Rough figures, taken from calculations and perturbed at random

Compound, Symmetry, System, Theory, Remark, Result
HfZrO4, Pc, "N on O's site next to W on Hf's site, an ordered alloy", approximate HSE06, a level of N_O–W_Hf may be missing, +3/+1 thermodynamic level (from VBM) 1.94 eV
θ-Al2O3, C2/m, complex of Hf replacing an Al atom and a H_i interstitial, approximate HSE06, -, ε(+2/0) referenced to the valence band edge 3.85 eV
β-Ga2O3, -, V_Ga-V_O pair, approximate HSE06, v_Ga–v_O can rearrange into a lower defect, energy of the 0/-1 transition above the valence band top 1.72 eV
bixbyite In2O3, Ia-3, F_i interstitial beside a vacancy on the indium site, approximate HSE06, v_In–F_i(-2) can rearrange into a lower defect; the host may rearrange around v_In–F_i(-2); v_In–F_i(-4) may not be converged; v_In–F_i can rearrange into a lower defect; at or just beyond a band edge in HSE06, transition level above valence band (-2/-4) 2.2 eV
4H-SiC, -, F_i defect and a single F atom replacing C on neighbouring sites, approximate HSE06, -, location of ε(+2/+1) above the valence band edge 2.09 eV
beta-Si3N4, P63/m, Si vacancy, approximate HSE06, v_Si can rearrange into a lower defect, ε(0/-1) referenced to the valence band edge 1.46 eV
monoclinic ZrO2, -, F on the O site paired with a Ga atom occupying a Zr site, approximate HSE06, -, thermodynamic 0/-2 level above the valence band 4.97 eV
wurtzite AlN, P63mc, 1NN complex of Mg at a site normally held by Al with one Zr atom in place of a host Al atom, approximate HSE06, -, 0/-1 charge-state transition energy above the VBM 5.27 eV
wurtzite GaN, -, P at a N site beside a Ca_Ga substitution, approximate HSE06, Ca_Ga–P_N(+5) can rearrange into a lower defect; Ca_Ga–P_N(+5) may not be converged; Ca_Ga–P_N can rearrange into a lower defect, thermodynamic charge transition level (+5/+1) from the valence band 0.35 eV
alpha-quartz SiO2, P3221, one B atom in place of a host Si atom in the first coordination shell of the H interstitial, approximate HSE06, B_Si–H_i(-2) is lower with its parts further apart; the host may rearrange around B_Si–H_i(-2), transition level above valence band (0/-2) 7.06 eV
ferroelectric orthorhombic HfO2, -, C at an O site next to C in place of one O atom, approximate HSE06, the host may rearrange around C_O–C_O(+8); C_O–C_O(+8) may not be converged; the host may rearrange around C_O–C_O(+6); C_O–C_O(+6) may not be converged; a level of C_O–C_O may be missing, thermodynamic charge transition level (+8/+6) from the valence band 1.17 eV
BN, F-43m, interstitial hydrogen beside a missing boron atom, approximate HSE06, -, ε(+1/0) above the valence band maximum 1.01 eV
silicon, -, S on Si's site next to Te on Si's site, approximate HSE06, -, ε(+2/+1) − E_V 1.19 eV
rhombohedral LaAlO3, -, Hf_Al-N_O pair, approximate HSE06, -, energy of the +2/0 transition above the valence band top 0.97 eV
2H-MoS2, -, F replacing a S atom beside C in place of one S atom, approximate HSE06, -, ε(0/-1) − E_V 0.29 eV
fluorite CaF2, -, O_F-V_Ca complex, approximate HSE06, the host may rearrange around O_F–v_Ca(-1); O_F–v_Ca can rearrange into a lower defect, "-1/-2 level, VBM-referenced 4.03 eV"
"zircon, ZrSiO4", -, aluminum in place of one silicon atom paired with a hydrogen atom at an interstitial site, approximate HSE06, -, 0/-2 charge-state transition energy above the VBM 5.34 eV
zinc-blende GaAs, F-43m, 1NN complex of O substituting for As with one In atom in place of a host Ga atom, approximate HSE06, -, ε(+1/-1) − E_V 0.18 eV
zircon-type HfSiO4, -, complex of a single B atom replacing Si and the N_O substitutional defect at nearest-neighbour separation, approximate HSE06, B_Si–N_O(+4) has rearranged away from the named sites, location of ε(+4/+3) above the valence band edge 1.06 eV
zinc-blende InP, F-43m, P monovacancy with Se on the P sublattice as its nearest neighbour, approximate HSE06, at or just beyond a band edge in HSE06, +4/+2 charge-state transition energy above the VBM -0.34 eV
cubic GaP, -, S_P substitutional defect next to substitutional N on the P site, approximate HSE06, the host may rearrange around N_P–S_P(-1), +1/-1 ionization level above the VBM 1.83 eV